Estimates for ideal, clean interfaces

| Crystal | Theory | Work of separation per unit area [J/m^2] |
|---|---|---|
| ZnSnP2(110) (I-42d) with a PrScO3(001) (Pnma) overlayer | estimated r2SCAN+rVV10 | 1.3 |
| I-42d CuInS2(110) on F-43m BeTe(110) | estimated r2SCAN+rVV10 | 1.3 |